Predictions of a model fitted to DFT for materials that may not exist (not simulated directly):

At the ML-r²SCAN+U level, rhombohedral Au₂NiO₆Sn in R3̄ shows an estimated band gap of 1.7 eV.
At the ML-r²SCAN level, monoclinic Bi₄CdGa₉Ni₄Sc₁₅ in Cm shows a plasma frequency of 1.5 eV.
According to ML-r²SCAN+rVV10, amorphous Zn47Ga20In19Sn14 oxide (remark: a learned potential made the glass) has a density of 6.0 g/cm³.
According to ML-HSE, the (101) face of tetragonal ordered Mg₀.₅Hg₀.₅Se in P4̄m2 (from the bulk band edges) has an ionization energy of 6.4 eV.